# Values estimated by a neural network for possibly hypothetical materials (not calculations)

Pt2RhTa [P4/mmm] by ML-r2SCAN -> formation energy from the elements -0.73 eV atom⁻¹
Al2Ba2CaN4 [C2/m] by ML-r2SCAN -> formation energy from the elements -1.16 eV atom⁻¹